These calculated values have been blurred a little, so none is exact

corundum (aluminium oxide), pair made of aluminum-site lanthanum and an oxygen self-interstitial (La_{Al}–Oᵢ) / approximate HSE06 / pair binding energy (E_F at midgap, > 0 is attractive) 0.58 eV
monoclinic hafnium dioxide, pair made of oxygen-site fluorine and hafnium-site lutetium (F_{O}–Lu_{Hf}) / approximate HSE06 / pair binding energy ((F_{O}–Lu_{Hf})× formed from F_{O}• + Lu_{Hf}′, > 0 is attractive) 0.31 eV
diamond cubic Si (space group Fd-3m), Ge on Si's site next to N on Si's site / approximate HSE06 / pair binding energy ((Ge_{Si}–N_{Si})• formed from Ge_{Si}× + N_{Si}•, > 0 is attractive) -0.03 eV
α-gallium(III) nitride, pair made of a gallium-site vacancy and hydrogen in an interstitial position (V_{Ga}–Hᵢ) / approximate HSE06 / pair binding energy (E_F at the VBM, > 0 is attractive) 1.69 eV